Learned estimates of DFT results for possibly hypothetical materials (not simulated directly):

With ML-r²SCAN, we obtain for Co$_{5}$Zn (Cmmm) a d ln M/d ln V of 0.47. With ML-r²SCAN, we obtain for VNiCo$_{6}$ (P4/mmm) a d ln M/d ln V of 0.99. Calculations on CrNi$_{4}$Au (C2/m) with ML-r²SCAN yield a d ln M/d ln V of 1.56. With ML-r²SCAN, we obtain for TiMn6FeGe2N4 (Pnnm) a d ln M/d ln V of 0.95. With ML-r2SCAN+U+rVV10, we obtain for Rb$_{2}$CrCl$_{4}$ (I4/mmm) a d ln M/d ln V of 0.02. With ML-r2SCAN+U, we obtain for HgNiO$_{2}$ (P6$_{3}$/mmc) a d ln M/d ln V of 0.24. With ML-r²SCAN, we obtain for TiRu7 (Im-3m) a d ln M/d ln V of 7.99. Calculations on Y$_{3}$Cu$_{2}$B$_{2}$N$_{3}$ (I4/mmm) with ML-r²SCAN yield a d ln M/d ln V of 1.44. Calculations on Dy$_{4}$MnOSe$_{6}$ (P6$_{3}$mc) with ML-r²SCAN (remark: 4f moments left out) yield a d ln M/d ln V of 0.13. With ML-r²SCAN, we obtain for Cs$_{2}$KMn(GeTe)$_{6}$ (P2$_{1}$/c) a d ln M/d ln V of 0.11. Calculations on CuPt$_{2}$O$_{6}$ (P$\bar{3}$1m) with ML-r²SCAN yield a d ln M/d ln V of 0.08. Calculations on SnMo(PO$_{4}$)$_{2}$ (P$\bar{3}$) with ML-r2SCAN+U yield a d ln M/d ln V of 0.06. With ML-r2SCAN+U, we obtain for HfMo$_{2}$O$_{8}$ (P$\bar{3}$1c) a d ln M/d ln V of 0.05. With ML-r2SCAN+U, we obtain for Sr$_{4}$InV$_{3}$O$_{12}$ (I4/mmm) a d ln M/d ln V of 0.61. With ML-r2SCAN+U, we obtain for Ce$_{2}$Mn$_{2}$O$_{7}$ (Fd$\bar{3}$m) a d ln M/d ln V of 0.39. Calculations on Lu2ZnIr (P63/mmc) with ML-r²SCAN yield a d ln M/d ln V of 0.89. Calculations on V6Si2B (P-62m) with ML-r²SCAN yield a d ln M/d ln V of 9.96. With ML-r²SCAN, we obtain for CoCrHfSe$_{4}$ (Imma) a d ln M/d ln V of 0.53. Calculations on VCo2Ir (P4/mmm) with ML-r²SCAN yield a d ln M/d ln V of 3.01. Calculations on Zn7SnIr4Pt28 (P4/mmm) with ML-r²SCAN yield a d ln M/d ln V of 5.60. With ML-r2SCAN+U, we obtain for YCuO$_{3}$ (P$\bar{1}$) a d ln M/d ln V of 0.37. With ML-r²SCAN, we obtain for Ti$_{2}$CuNiSb$_{2}$ (R3m) a d ln M/d ln V of 4.06. With ML-r²SCAN, we obtain for YIr (Pm-3m) a d ln M/d ln V of 6.07. With ML-r2SCAN+U, we obtain for BaLaCoO$_{4}$ (Cm) a d ln M/d ln V of 0.41. Calculations on FeZr$_{8}$Te$_{6}$ (Pmmn) with ML-r²SCAN yield a d ln M/d ln V of 1.56. Calculations on Ti$_{3}$VSe$_{6}$ (R$\bar{3}$) with ML-r²SCAN yield a d ln M/d ln V of 1.27. Calculations on FeAg$_{2}$Ge (P4/mmm) with ML-r²SCAN yield a d ln M/d ln V of 0.58. With ML-r²SCAN, we obtain for Rb$_{2}$PtFe(CN)$_{6}$ (I4/mmm) a d ln M/d ln V of 0.09. Calculations on CaTiFe4V4 (P4/mmm) with ML-r²SCAN yield a d ln M/d ln V of 2.19. With ML-r2SCAN+U, we obtain for Sr3CeFe2Mo3O15 (C2) a d ln M/d ln V of 0.17. Calculations on SrCrAsO$_{6}$ (C2) with ML-r2SCAN+U yield a d ln M/d ln V of 0.52. With ML-r²SCAN, we obtain for Mn$_{2}$Co$_{4}$Ga (P6$_{3}$/mmc) a d ln M/d ln V of 0.61.